Properties predicted by machine learning for real and hypothetical materials

| crystal | functional | remark | n-type barrier height [eV] |
|---|---|---|---|
| Im-3m Fe(110) on P63mc BeO(11-20) | ML-r2SCAN+rVV10 with HSE06 band edges | this method failed a lab check | 4.81 |